* Sn (100)/TiO2-terminated BaTiO3 (001) (cubic perovskite type) interface: ML-r2SCAN+rVV10 with HSE06 band edges Schottky barrier height for electrons 0.0 eV